Calculated results with some random noise added

{"formula": "zinc blende silicon carbide", "case": "Al replacing Si neighboring a vacancy on the Si sublattice (Al_Si–V_Si)", "xc": "approximate HSE06", "remark": "Al_Si–v_Si(+1) can rearrange into a lower defect; Al_Si–v_Si(0) can rearrange into a lower defect; Al_Si–v_Si can rearrange into a lower defect", "(+1/0) defect level above the top of the valence band [eV]": -0.09}